Within ML-r2SCAN, CsInRu4Ge2As2 (space group P4/mmm) is found to have a shear modulus G of 37.9 GPa.
Within ML-r2SCAN, La4PtCTe2 (space group P4/mmm) is found to have a shear modulus G of 29.1 GPa.
NdOF (space group P-62m, no. 189) was studied in ML-r2SCAN+rVV10, where its shear modulus G equals 63 GPa.
Within ML-r2SCAN+U, Fe6In7AlO21 (space group P21/m) is found to have a shear modulus G of 72 GPa.
Rb3(SH)S (space group P21/c, no. 14) was studied in ML-r2SCAN+rVV10, where its shear modulus G equals 6.5 GPa.
Pt6OS5 (space group C2/m, no. 12) was studied in ML-r2SCAN+rVV10, where its shear modulus G equals 34.0 GPa.
Within ML-r2SCAN, NiGe4 (space group P4/mmm, no. 123) is found to have a shear modulus G of 37.2 GPa.
Within ML-r2SCAN, Cs2Dy2Cd2Se3S3 (space group P2/m) is found to have a shear modulus G of 18.5 GPa.
Within ML-r2SCAN, Ti2SiC MAX phase is found to have a shear modulus G of 131 GPa.
Within ML-PBEsol, ErSnSe (space group P4/nmm, no. 129) is found to have a shear modulus G of 40.6 GPa.
Within ML-r2SCAN, V3Ge (space group Pmmn, no. 59) is found to have a shear modulus G of 80 GPa.
TiNbO4 (space group C2/m, no. 12) was studied in ML-r2SCAN+U, where its shear modulus G equals 61 GPa.
Within ML-r2SCAN+rVV10, La16Ga8AsN23 (space group P2, no. 3) is found to have a shear modulus G of 56 GPa.
Sn6Ge2Sb6Te14Se3 (space group Cm) was studied in ML-r2SCAN, where its shear modulus G equals 16.5 GPa.
AlTi3GeSiTe3 (space group P2/m, no. 10) was studied in ML-r2SCAN+rVV10, where its shear modulus G equals 40.0 GPa.
Within ML-r2SCAN, PdTi8As4Te8 (space group Pma2, no. 28) is found to have a shear modulus G of 29.5 GPa.